# Learned estimates of DFT results for possibly hypothetical materials (not simulated directly)

rubidium tantalate (P4mm) by ML-r2SCAN → G-modulus 66 GPa
Nb (110) deposited on BeO (10−10) by ML-r2SCAN+rVV10 with HSE06 band edges → φ_Bn 4.8 eV
Y2Ni3ZnGa4 (P-4m2), neutral vacant Zn site, Zn-rich by ML-r2SCAN → E_form 1.2 eV
Sc2Mn13Si4Ge2 (I4/mmm) by ML-r2SCAN+rVV10 → bulk modulus 95 GPa
SrLi6Cl8 (R-3) by ML-r2SCAN (remark: without LO-TO splitting) → highest phonon wavenumber at q = 0 (without LO–TO splitting) 384 cm-1
ScNi3 (Pm-3m), (111) surface by ML-BEEF-vdW, on RPBE's structures → adsorption energy ΔE_ads of OOH calculated with the BEEF-vdW functional 2.2 eV
tetragonal TaP (001)/rhombohedral NaLuS2 (10-14) stack by ML-r2SCAN+rVV10 with HSE06 band edges (remark: this method failed a lab check) → φ_Bn 0.5 eV
ZnRu (Pm-3m) by ML-r2SCAN → electrical resistivity at 300 K 14 micro-ohm cm